Rough figures, taken from calculations and perturbed at random

monoclinic hafnium oxide [#14], lanthanum–tungsten complex (La<sub>Hf</sub>–W<sub>Hf</sub>) by approximate HSE -> E<sub>bind</sub> for (La<sub>Hf</sub>–W<sub>Hf</sub>)<sup>-2</sup> from La<sub>Hf</sub><sup>-1</sup> + W<sub>Hf</sub><sup>-1</sup> (isolated defects minus complex) 0.08 eV
HfSiO4 [I41/amd], F on O's site next to Y on Hf's site by approximate HSE (remark: the host may rearrange around F_O–Y_Hf(-2); the host may rearrange around F_O(-1)) -> E<sub>bind</sub> for (F<sub>O</sub>–Y<sub>Hf</sub>)<sup>-2</sup> from F<sub>O</sub><sup>-1</sup> + Y<sub>Hf</sub><sup>-1</sup> (isolated defects minus complex) -0.16 eV
quartz-type germanium dioxide, vacancy–hydrogen complex (V<sub>O</sub>–H<sub>i</sub>) by approximate HSE (remark: v_O–H_i(+3) may not be converged) -> E(+1/+3) - E<sub>VBM</sub> 1.96 eV
zincblende SiGe, arsenic–vacancy complex (As<sub>Si</sub>–V<sub>Ge</sub>), chemically ordered alloy by approximate HSE (remark: As_Si–v_Ge(0) can rearrange into a lower defect; v_Ge(-1) can rearrange into a lower defect) -> E<sub>bind</sub> for (As<sub>Si</sub>–V<sub>Ge</sub>)<sup>0</sup> from As<sub>Si</sub><sup>+1</sup> + V<sub>Ge</sub><sup>-1</sup> (isolated defects minus complex) 0.94 eV
GaN (gallium nitride), beryllium–phosphorus complex (Be<sub>Ga</sub>–P<sub>N</sub>) by approximate HSE (remark: Be_Ga–P_N can rearrange into a lower defect) -> E<sub>bind</sub> for neutral pair from neutral constituents (isolated defects minus complex) 1.05 eV
monoclinic zirconia, chlorine–niobium complex (Cl<sub>O</sub>–Nb<sub>Zr</sub>) by approximate HSE -> E<sub>bind</sub> for (Cl<sub>O</sub>–Nb<sub>Zr</sub>)<sup>-2</sup> from Cl<sub>O</sub><sup>-1</sup> + Nb<sub>Zr</sub><sup>-1</sup> (isolated defects minus complex) 0.34 eV
corundum alumina, aluminum-vacancy-assisted migration of aluminum-site iron, q=-3, unpaired electrons: 5 by approximate r²SCAN (remark: 1 of the search's elastic bands or relaxations gave no result, which could hide a lower path) -> migration barrier for 3D diffusion 2.46 eV
beta-gallium oxide [#12], calcium–tin complex (Ca<sub>Ga</sub>–Sn<sub>Ga</sub>) by approximate HSE -> E<sub>bind</sub> for (Ca<sub>Ga</sub>–Sn<sub>Ga</sub>)<sup>+1</sup> from Ca<sub>Ga</sub><sup>0</sup> + Sn<sub>Ga</sub><sup>+1</sup> (isolated defects minus complex) 0.57 eV